Estimated by a model fitted to DFT

Task: estimate the ML-HSE06 result for Co_i-Sc_Al in rhombohedral lanthanum aluminium oxide (R-3c, No. 167) (remark: shallow levels aren't counted).
Answer: transition level ε(+1/+2) measured from the VBM 2.51 eV

Q: What does surrogate HSE06 give for H_i-Sn_Si in zinc-blende SiGe (F-43m, No. 216) (an ordered alloy)?
A: The E_bind for Sn_Si⁰ + H_i⁺¹ ⇌ (Sn_Si–H_i)⁺¹ (positive if bound) is 0.08 eV.

Task: estimate the estimated r²SCAN result for interstitial Ge (Ge_i) diffusion in bixbyite scandium sesquioxide (Ia-3, No. 206) (q = +2).
Answer: migration barrier 1.54 eV

Task: estimate the surrogate HSE06 result for Ge on Ce's site next to interstitial N in ceria (CeO2).
Answer: E_bind for Ge_Ce⁰ + N_i⁺¹ ⇌ (Ge_Ce–N_i)⁺¹ (positive if bound) 1.09 eV

Q: What does ML-predicted r²SCAN give for interstitial Mo (Mo_i) diffusion in garnet Y3Al5O12 (Ia-3d, No. 230) (q = +4)?
A: The migration barrier is 1.51 eV.

Q: What does ML-estimated HSE06 give for W_La-Hf_La in A-type lanthanum sesquioxide?
A: The E_bind for Hf_La⁺¹ + W_La⁺¹ ⇌ (Hf_La–W_La)⁺² (positive if bound) is 0.26 eV.

Task: estimate the ML-predicted HSE06 result for Te migration by the vacancy mechanism in ZnO (P63mc) (wurtzite, on O's site, paired with a vacancy of O, charge +2).
Answer: migration barrier 2.16 eV

Task: estimate the ML-estimated HSE06 result for Fe_Al-Fe_Al in α-aluminum(III) oxide (R-3c, No. 167).
Answer: E_bind for neutral pair from neutral constituents (positive if bound) 0.29 eV